Surrogate-model predictions

Calculations on a complex of gallium replacing a tin atom and titanium substituting for tin in alpha-SnO in P4/nmm with ML-HSE06 yield an equilibrium binding energy at the valence band's top of -0.01 eV.

Calculations on In on Hf's site next to interstitial K in baddeleyite-type HfO2 with ML-estimated HSE06 yield a binding energy (positive if they attract) (between neutral defects) of 5.53 eV.

Calculations on Co hopping via vacancies in SiC in P63mc (4H, on Si's site, paired with a vacancy of Si, charge -1) with estimated r2SCAN yield an energy barrier for diffusion (excluding formation) of 3.67 eV.

With ML-estimated HSE06, we obtain for Be on Zr's site next to Mg on Zr's site in Hf0.5Zr0.5O2 in hafnia's polar orthorhombic form, with Hf and Zr in alternate (001) planes (remark: shallow levels aren't counted) a distance of the -2/-4 level below the conduction band of 3.59 eV.

Calculations on S on O's site next to interstitial Ni in θ-Al2O3 in C2/m with ML-predicted HSE06 yield a binding energy when E_F lies at the valence band's top of -1.87 eV.

Calculations on a complex of substitutional Al on the Si sublattice and a vacant Si site in α-quartz SiO2 with ML-predicted HSE06 yield a binding energy of the -4 complex of -1.33 eV.

With surrogate HSE06, we obtain for the Fe_Ga-Ga_i pair in hexagonal GaN a binding energy (positive if they attract) (Fe_Ga(-1) + Ga_i(+1) → Fe_Ga–Ga_i(0)) of 1.95 eV.

With ML-estimated HSE06, we obtain for interstitial N beside a V_B vacancy in c-BN (remark: shallow levels aren't counted) a transition level above valence band (+1/0) of 1.94 eV.

With surrogate HSE06, we obtain for Cl occupying one S site as a nearest neighbour of the F interstitial in bulk 2H-MoS2 a neutral-state association energy of 1.62 eV.

Calculations on Zr on In's site next to interstitial H in zinc-blende InP with estimated HSE06 yield a binding energy in the neutral charge state of 0.84 eV.

Calculations on one Bi atom in place of a host Ge atom immediately neighbouring the Nb_Si substitutional defect in zinc-blende SiGe in F-43m (an ordered alloy) with ML-predicted HSE06 yield a charge-conserving binding energy for Bi_Ge(+1) + Nb_Si(+1) → Bi_Ge–Nb_Si(+2) of -0.03 eV.

Calculations on F on the O sublattice in the first coordination shell of the S-on-O substitution in alpha-quartz GeO2 with surrogate HSE06 (remark: shallow levels aren't counted) yield a charge transition level (+2/+1) below the conduction band minimum of 4.67 eV.